Surrogate-model predictions for known or invented materials (not first-principles results):

Formula & Space group & Theory & Resistivity at 300 K [μΩ cm] \\
\hline
monoclinic Ti2CaTe5 & P2_1/m & ML-r2SCAN & 133 \\
Sr2AlGaPt4 & R-3m & ML-r2SCAN & 21.7 \\
hexagonal Ga3PtY3Ge2 & P-62m & ML-r2SCAN & 64 \\
NiCuSb2 & P-3m1 & ML-PBEsol + SOC & 9.5 \\
orthorhombic Ga4Dy & Cmcm & ML-r2SCAN & 24.6 \\
monoclinic Nb7Zr8Hf & Cc & ML-PBEsol & 136 \\
Ag8Sn3 & C2/m & ML-r2SCAN & 14.1 \\
monoclinic Al2GaFe3 & C2/m & ML-r2SCAN & 52 \\